formula; symmetry; theory; remark; result
amorphous As60Ti40 oxide; -; an ML model of a learned potential; -; mass density 3.79 g/cm³
CuScTaS3(001) surface; Cmcm, #63; ML-r2SCAN meta-GGA; -; surface formation energy 0.65 J/m2
1L ZrSe2/Cd(10-10); -; ML-r2SCAN+rVV10 with HSE06 band edges; this method failed a lab check; Schottky barrier height for electrons 0.23 eV
melt-quenched amorphous Ge30.6Pb4.2O65.3; -; ML-r2SCAN+rVV10; a learned potential made the glass; Young's modulus 43.0 GPa
calcium lanthanum sulfide; Pnma, #62; ML-r2SCAN+rVV10; -; modulus of elasticity in shear 26.3 GPa
FeNi4Al5; P4/mmm, #123; ML-r2SCAN meta-GGA; -; plasma energy ħω_p 4.77 eV
melt-quenched amorphous Si–Mg–B–O–N (32 at.% Si, 6.2 at.% Mg, 2.9 at.% B, 27.7 at.% O and 31.2 at.% N); -; ML-r2SCAN with HSE06's shift; "a learned potential made the glass; this method failed a lab check"; predicted E_g (Tauc) 5.06 eV
K4MgU3O12; Im-3m, #229; ML-r2SCAN+U; -; E_f -3.00 eV atom⁻¹
cadmium sulfite; P21/c, #14; ML-r2SCAN meta-GGA; -; predicted bandgap 4.04 eV
melt-quenched amorphous GeSiS (atomic ratio Ge:Si:S = 50:15:35); -; ML-r2SCAN with HSE06's shift; "a learned potential made the glass; this method failed a lab check"; predicted E_g (Tauc) 0.83 eV
GdBiO3; Pnma, #62; ML-HSE06 hybrid DFT; -; ε_inf 4.99
Re3W gate on a-Al2O3; -; ML-r2SCAN meta-GGA; "a learned potential made the glass; this method failed a lab check"; WF_eff 4.21 eV
monolayer α-In2Se3 (octahedral In down) on TaN(110); -; ML-r2SCAN+rVV10; -; unrelaxed work of adhesion 4.54 J/m2
BaPbO2; C2/m, #12; ML-PBE0; -; ε_inf 4.33
Yb4YBi3Br24; I-43m, #217; ML-HSE06 hybrid DFT; -; predicted bandgap 2.22 eV
Pnma Ni2Si(001) on Pnma P2O5(100); -; ML-r2SCAN+rVV10 with HSE06 band edges; this method failed a lab check; Schottky barrier height for electrons 0.91 eV